Estimated by a model fitted to DFT

Compound; Space group; System; Functional; Result
monoclinic HfO2; P21/c; vacancy of O next to interstitial Li; surrogate HSE06; pair binding energy for a Fermi level at mid-gap -0.17 eV
α-Al2O3; R-3c; Lu_Al substitution beside Ca at an Al site; estimated HSE06; binding energy for all-neutral constituents 0.28 eV
quartz-type GeO2; -; Te at a site normally held by O and the F_i defect side by side; ML-estimated HSE06; fixed-charge binding energy for Te_O(+1) + F_i(0) → Te_O–F_i(+1) 2.81 eV
C; Fd-3m; nearest-neighbour configuration of an extra Cu atom between lattice sites and Mg on the C sublattice; estimated HSE06; binding energy (positive if they attract) (Mg_C(0) + Cu_i(+1) → Mg_C–Cu_i(+1)) 2.8 eV
diamond-cubic Ge; -; S on Ge's site next to interstitial Cu; ML-estimated HSE06; association energy for S_Ge(0) + Cu_i(+1) → S_Ge–Cu_i(+1) 0.79 eV
β-Si3N4; -; Al_Si-Ga_N pair; ML-estimated HSE06; reaction energy gain for Al_Si(0) + Ga_N(+3) → Al_Si–Ga_N(+3) 2.9 eV
bixbyite In2O3; -; nearest-neighbor pair of a Cu_i interstitial and substitutional titanium on the indium sublattice; ML-HSE06; binding energy (positive if they attract) (Ti_In(+1) + Cu_i(+2) → Ti_In–Cu_i(+3)) -0.48 eV
CuAu-type InGaAs2; -; Li interstitial beside a C_As substitution, an ordered alloy; estimated HSE06; charge-conserving binding energy for C_As(-1) + Li_i(+1) → C_As–Li_i(0) 0.33 eV